These calculated values have been blurred a little, so none is exact

crystal, symmetry, case, method, remark, result
α-Al2O3, R-3c, (C(Al) + Ge(Al)) complex, approximate HSE06, C_Al–Ge_Al(-4) can rearrange into a lower defect; C_Al–Ge_Al(-4) has rearranged away from the named sites; the host may rearrange around C_Al–Ge_Al(-4); C_Al–Ge_Al(-4) may not be converged; the host may rearrange around C_Al(-3), E_b (positive if bound) for (C(Al)–Ge(Al))′′′′ formed from C(Al)′′′ + Ge(Al)′ 1.29 eV
monoclinic HfO2, P21/c, (Sr(Hf) + Li(i)) complex, approximate HSE06, the host may rearrange around Sr_Hf–Li_i(+2); a lower state of Sr_Hf–Li_i(+2) may be missing; the host may rearrange around Sr_Hf(+1), E_b (positive if bound) for (Sr(Hf)–Li(i))^•• formed from Sr(Hf)^• + Li(i)^• -0.09 eV
4H-SiC, -, (Sc(Si) + F(i)) complex, approximate HSE06, -, E_b (positive if bound) for (Sc(Si)–F(i))^× formed from Sc(Si)′ + F(i)^• 1.75 eV